Estimated by a model fitted to DFT

4H-SiC, extra C atom between lattice sites in the first coordination shell of F substituting for C
functional: ML-HSE06
charge-conserving binding energy for F_C(+1) + C_i(+1) → F_C–C_i(+2): 2.88 eV